Estimates, from a fitted model

ML-estimated band gap of CsBS₂ is 3.57 eV at RT.
ML-estimated incompressibility of Ir₂MoO₆ is 312 gigapascals at RT.
ML-estimated heat conductivity of SrNd2(CuO3)2 is 5.0 W/(m K) at RT.
ML-estimated band gap of In2GePbSe6 is 0.74 eV at RT.
ML-estimated Vickers hardness of Hf2MnOs5Si2 is 10.4 GPa at RT.
ML-estimated band gap of Sn₀.₇Ge₀.₃Pt₂S₆ is 0.72 eV at RT.
ML-estimated atomic volume Ω of Ba3Mn2As4 is 28 Å³ at RT.
ML-estimated atomic volume Ω of SrCu₃Ru₄S₁₂ is 18.4 Å³ at RT.
ML-estimated highest phonon frequency of HoZn₃As₃ is 220 cm⁻¹ at RT.
ML-estimated low-frequency dielectric constant of Cr0.7Ho0.3TiTaO6 is 27.9 at RT.
ML-estimated refractive index of Li6NiO4 (P42/nmc) is 1.77 at RT.
ML-estimated atomic volume Ω of Na₂Zn₂P₂O₇F₂ is 11.7 Å³ at RT.